Learned estimates of DFT results:

ML-r2SCAN with hybrid band edges gives the GaAs–amorphous In0.7Ti0.3O1.65 interface (remark: a learned potential made the glass; this method failed a lab check) a conduction band offset (In0.7Ti0.3O1.65 minus GaAs) of -0.41 eV.

ML-r2SCAN+rVV10 predicts that KMn2FeO6 (C2/m) has a bulk modulus B0 of 73 GPa.

ML-r2SCAN+U gives CaNiMnO(PO4)2 (P-1) an E_form of -2.42 eV per atom.

ML-r2SCAN predicts that La2ZnSiO6 (R-3) has a hole effective mass mp* of 1.41 m0.